Approximate values from a learned model for materials that may not exist

ML-r²SCAN+rVV10 run on monolayer WSe2 on In(101) finished: unrelaxed work of separation W_sep = 0.4 J m⁻²